amorphous SiO2/HfO2 with a mixed-oxide dipole layer (75% B, 25% Pm) was studied in ML-r2SCAN meta-GGA (remark: a learned potential made the glass; this method failed a lab check; the HfO2 is largely crystalline), where its threshold shift equals -0.295 V.